Estimates, from a fitted model

Columns: ML-estimated volume modulus [GPa]; ML-estimated thermal conductivity κ [W/mK]; ML-estimated highest Raman-active frequency [cm⁻¹]
InRbTe2 17 0.9 179
SmLiF4 77 4.1 449
KAlN4H8 [C2/c, #15] 24 2.1 3378
Co4Ta2Sc4Si4O23 140 2.5 1014
RuK2O3 50 2.4 693
Li0.1Co0.9O 170 5.7 535
MgSc2Ge2 80 14 314
Ru3C 310 20 545
Mg0.47Mn0.53Cr2O4 200 6.8 682
Fe3P0.6S0.4 150 3.8 461
Zn2NaB3O7 57 3.1 1363
Ca0.8O3SiZn0.2 [R-3, #148] 100 2.4 1082
iodine(III) fluoride (IF3) 13 1.1 601
In1.9Co0.1O3 180 6.7 660
Ge5SeS4 38 1.4 308
Co0.96Ag0.03Pb0.01C0.99Ni0.01O3 [R-3c] 130 4.5 1458